Estimated by a model fitted to DFT

{"formula": "monoclinic HfO2", "case": "Mn on the Hf site beside a Cu_Hf substitution", "xc": "ML-predicted HSE06", "stabilization energy of the pair in Cu_Hf(-3) + Mn_Hf(-3) → Cu_Hf–Mn_Hf(-6) [eV]": -1.53}
{"formula": "hexagonal La2O3", "case": "interstitial Mn atom as a nearest neighbour of Sc on the La sublattice", "xc": "ML-predicted HSE06", "remark": "shallow levels aren't counted", "location of ε(0/-1) above the valence band edge [eV]": 4.35}
{"formula": "B4 ZnO", "case": "Cu_Zn-P_O pair", "xc": "ML-HSE06", "binding energy of the complex formed via Cu_Zn(0) + P_O(+3) → Cu_Zn–P_O(+3) [eV]": 1.33}
{"formula": "GaP", "sg": "F-43m", "case": "S in interstitial configuration carrying total charge -2, zinc-blende", "xc": "ML-r2SCAN", "migration barrier [eV]": 1.17}
{"formula": "wurtzite GaN", "case": "nearest-neighbour configuration of the Li interstitial and a single Sr atom replacing Ga", "xc": "surrogate HSE06", "binding energy (attraction positive) for Sr_Ga(-1) + Li_i(+1) → Sr_Ga–Li_i(0) [eV]": 0.66}
{"formula": "wurtzite AlN", "case": "C_Al substitution next to a C_N substitution", "xc": "ML-predicted HSE06", "binding energy with the Fermi level at mid-gap [eV]": 2.55}
{"formula": "TaC", "sg": "Fm-3m", "case": "Ag_Ta-V_Ta pair, rock-salt", "xc": "ML-estimated r2SCAN", "diffusion barrier [eV]": 4.33}
{"formula": "h-BN", "sg": "P63/mmc", "case": "interstitial Co beside a F atom occupying a N site", "xc": "surrogate HSE06", "complex binding energy for total charge +3 [eV]": -2.1}
{"formula": "zinc-blende CdTe", "case": "F_i defect paired with Cu on the Cd sublattice at nearest-neighbour distance", "xc": "ML-estimated HSE06", "remark": "shallow levels aren't counted", "+1/0 ionization level above the VBM [eV]": 0.02}
{"formula": "rutile SnO2", "case": "Mg_Sn substitutional defect as a nearest neighbour of Ca occupying one Sn site", "xc": "ML-estimated HSE06", "binding energy for Ca_Sn(-1) + Mg_Sn(-1) → Ca_Sn–Mg_Sn(-2) [eV]": 0.81}
{"formula": "silicon", "case": "Si_i interstitial beside carbon on the silicon site", "xc": "ML-predicted HSE06", "association energy for C_Si(0) + Si_i(-1) → C_Si–Si_i(-1) [eV]": 1.48}
{"formula": "cuprite Cu2O", "case": "Al_Cu-Ni_i complex", "xc": "surrogate HSE06", "binding energy (positive if they attract) (Al_Cu(0) + Ni_i(0) → Al_Cu–Ni_i(0)) [eV]": 0.15}